{"compound": "BiMo deposited on a-ZrO₂", "method": "ML-r2SCAN meta-GGA", "remark": "a learned potential made the glass", "W_sep (unrelaxed) [J/m²]": 0.23}
{"compound": "W₃Os deposited on a-ZrO₂", "method": "ML-r2SCAN meta-GGA", "remark": "a learned potential made the glass", "W_sep (unrelaxed) [J/m²]": 3.22}
{"compound": "Mg₃Ni deposited on a-Al₂O₃", "method": "ML-r2SCAN meta-GGA", "remark": "a learned potential made the glass", "W_sep (unrelaxed) [J/m²]": 1.52}
{"compound": "IrHf deposited on a-HfO₂", "method": "ML-r2SCAN meta-GGA", "remark": "a learned potential made the glass", "W_sep (unrelaxed) [J/m²]": 3.70}
{"compound": "AgNi deposited on a-ZrO₂", "method": "ML-r2SCAN meta-GGA", "remark": "a learned potential made the glass", "W_sep (unrelaxed) [J/m²]": 0.72}
{"compound": "Rh₃Sn deposited on a-HfSiO₄, with 2 interfacial O atoms per nm²", "method": "ML-r2SCAN meta-GGA", "remark": "a learned potential made the glass", "W_sep (unrelaxed) [J/m²]": 1.10}
{"compound": "crystalline WZr on amorphous Al2O3", "method": "ML-r2SCAN meta-GGA", "remark": "a learned potential made the glass", "W_sep (unrelaxed) [J/m²]": 3.75}
{"compound": "Mg₃Ir deposited on a-SiO₂", "method": "ML-r2SCAN meta-GGA", "remark": "a learned potential made the glass", "W_sep (unrelaxed) [J/m²]": 1.27}
{"compound": "Zr3Pb on amorphous ZrO2", "method": "ML-r2SCAN meta-GGA", "remark": "a learned potential made the glass", "W_sep (unrelaxed) [J/m²]": 2.89}
{"compound": "crystalline Ta₃NbN₄ deposited on a-HfO₂, with 4.5 interfacial O atoms per nm²", "method": "ML-r2SCAN meta-GGA", "remark": "a learned potential made the glass", "W_sep (unrelaxed) [J/m²]": 4.82}
{"compound": "crystalline Zr₃Cr deposited on a-HfO₂, with 4.5 interfacial O atoms per nm²", "method": "ML-r2SCAN meta-GGA", "remark": "a learned potential made the glass", "W_sep (unrelaxed) [J/m²]": 3.52}
{"compound": "AlSi₃ deposited on a-HfSiO₄", "method": "ML-r2SCAN meta-GGA", "remark": "a learned potential made the glass", "W_sep (unrelaxed) [J/m²]": 1.55}
{"compound": "crystalline MoSiN2 on amorphous Al2O3", "method": "ML-r2SCAN meta-GGA", "remark": "a learned potential made the glass", "W_sep (unrelaxed) [J/m²]": 2.00}
{"compound": "largely disordered Cd on amorphous ZrO2", "method": "ML-r2SCAN meta-GGA", "remark": "a learned potential made the glass", "W_sep (unrelaxed) [J/m²]": 0.47}
{"compound": "Be3Mo on amorphous HfSiO4", "method": "ML-r2SCAN meta-GGA", "remark": "a learned potential made the glass", "W_sep (unrelaxed) [J/m²]": 2.27}
{"compound": "largely disordered BaW deposited on a-ZrO₂", "method": "ML-r2SCAN meta-GGA", "remark": "a learned potential made the glass", "W_sep (unrelaxed) [J/m²]": 3.09}